Estimates for ideal, clean interfaces

## Pm-3m YPt3(110)/P6_3/mmc LaSeF(10-10) junction
ML-estimated r²SCAN+rVV10 results
remark: this method failed a lab check: work of separation
work per unit area to separate the interface into two free surfaces: 1.25 J m-2

## I4_1md TaP(001)/P-3m1 CaI2(0001) junction
ML-estimated r²SCAN+rVV10 results
remark: this method failed a lab check: work of separation
work per unit area to separate the interface into two free surfaces: 0.47 J m-2